Estimates, from a fitted model

# ML-estimated atomic volume [Å³]; ML-estimated Debye temperature [K]; ML-estimated bulk modulus B [GPa]
CoAsH6NO5 (Pmn2_1, no. 31): 9.4 380 35
Cd5H8C3 (P-1, no. 2): 12.7 240 27
Si3Hg3B2O12: 11.4 380 120
CeGe20Cr2: 18.6 320 80
Sr0.0294Ca0.9506Mg0.1Mn0.87Zn0.05SiO4 (Pnma): 12.2 570 120
ErGeNi (P6_3mc, no. 186): 17.2 320 110
LiH7Pd2Ru: 8.2 330 68
C6H4O2N3SBr (P2_1/c, no. 14): 12.6 240 11
Cs0.9CuNa0.1Pr2Se4: 29 200 43
strontium tin phosphide SrSnP3: 24 290 49
FeGe2O4: 12.3 420 100
Ca3.64Tm0.36Bi3 intermetallic: 32 190 42
KHgSbSe3: 30 140 20
Ta2MnH8S4N4: 13.7 260 29
K2Sm4Zr2Ge2O15: 14.4 430 120
K10Ca3Co2As6O25: 15.4 360 56
Dy5H9C3N2O10: 10.2 370 79
Sc2Pd2Pb intermetallic: 19.3 230 100
Rb3SrEu3Mn3O10: 15.9 320 80
niobium zirconium nitride Nb0.8Zr0.2N: 10.7 520 290
cesium holmium bromide Cs2HoBr6: 37 120 13
Nd3ClO4: 17.4 330 90
Ba2Ca2BiSbO: 31 210 43
Cs2HgC4N4: 27 100 12
VGa intermetallic (P2_13, no. 198): 14.3 450 150
cesium niobium titanium bromide CsNb3TiBr11 (Pnma, no. 62): 29 150 19
Nd0.1OPPr0.9Zn: 17.9 370 100
BaScAlRuO6: 12.3 480 140
cesium scandium palladium oxide CsScPd2O4: 17.0 260 60
niobium mercury oxide Nb2HgO6: 12.5 350 130
lithium strontium calcium silicide Li2SrCa2Si2: 25 370 38
Rb3Ho3TaP7O26: 15.3 360 43